Approximate values: calculated results with some random noise added.

Estimated segregation energy per defect for a Σ7 (123) boundary in copper with carbon occupying interstitial position 2 (approximate r2SCAN (VASP, on a learned potential's structure, cutoff ev: 450, mesh ang: 32)): -0.50 eV.
Entry for the tetragonal BaSe₃(101)/rhombohedral Sb₂Te₃(0001) interface: approximate r2SCAN+rVV10 with HSE06 band edges barrier height for electrons going from Sb₂Te₃ to BaSe₃ = about 0.66 eV.
With approximate r2SCAN (VASP, relaxed), the shift in the Schottky barrier for electrons for Se for Si in plane 1 (site 3, with 4 Ti, 1 Ge and 1 Si as neighbours) at a contact of amorphous Ti0.50(Si,Ge)0.50 on Si0.5Ge0.5, sample 10 is about -0.27 eV.
We report the approximate r2SCAN solute-vacancy binding energy (positive = attractive) for vacancy-assisted diffusion of substitutional molybdenum on iridium sites in Ir (iridium) (Fm3̄m, fcc) as about -0.01 eV.
We report the approximate HSE06 binding energy for neutral defects (isolated defects minus complex) for a pair made of fluorine at the oxygen position and scandium at the hafnium position in ordered Hf₀.₅Zr₀.₅O₂ (Pc, long-range-ordered alloy) as about 5.1 eV.
For a pair made of yttrium at the hafnium position and an interstitial fluorine atom in monoclinic hafnium oxide (P2₁/c) (remark: Y_Hf–F_i(0) can rearrange into a lower defect; the host may rearrange around Y_Hf–F_i(0); Y_Hf–F_i can rearrange into a lower defect; the host may rearrange around F_i(0); F_i can rearrange into a lower defect), the binding energy for neutral defects (isolated defects minus complex) at the approximate HSE06 level of theory is 0.82 eV.
Note on the interface of β-Al₁.₂₅In₀.₅Ga₀.₂₅O₃ with β-AlIn₀.₂₅Ga₀.₇₅O₃, pseudomorphic on β-Ga₂O₃(2̄01) (remark: this method failed a lab check: barrier for holes): barrier height for holes going from β-Al₁.₂₅In₀.₅Ga₀.₂₅O₃ to β-AlIn₀.₂₅Ga₀.₇₅O₃ with approximate dielectric-dependent hybrid with spin–orbit coupling is about 0.24 eV.
Approximate HSE06 | a pair made of beryllium at the aluminum position and beryllium at the aluminum position in wurtzite aluminum nitride | (-1/-2) level relative to the valence band maximum | about 2.2 eV
We consider a pair made of aluminum at the gallium position and the oxygen vacancy in monoclinic gallium oxide, for which the approximate HSE06 binding energy for neutral defects (isolated defects minus complex) is about 0.17 eV.
[approximate HSE06] The binding energy for neutral defects (isolated defects minus complex) for a pair made of chlorine at the sulfur position and the sulfur vacancy in 2H-tungsten disulfide is about 0.73 eV.
Question: For a pair made of lutetium at the hafnium position and niobium at the hafnium position in monoclinic hafnium oxide, what is the (+1/0) level relative to the valence band maximum in approximate HSE06? Answer: about 0.18 eV.
Here the barrier height for electrons going from Si₀.₆₂₅Ge₀.₃₄₃₇₅Sn₀.₀₃₁₂₅ to Si₀.₇₅Ge₀.₂₅ for the interface of Si₀.₆₂₅Ge₀.₃₄₃₇₅Sn₀.₀₃₁₂₅ with Si₀.₇₅Ge₀.₂₅, pseudomorphic on Si₀.₇₅Ge₀.₂₅(001) is given by approximate HSE06 with spin–orbit coupling as 0.1 eV.
Using approximate r2SCAN, we find that the E(d = 4.5 Å) − E(nearest pair) for q = 0 (lowest found) for a pair made of arsenic at the nitrogen position and arsenic at the nitrogen position in hexagonal gallium nitride is about -0.08 eV.
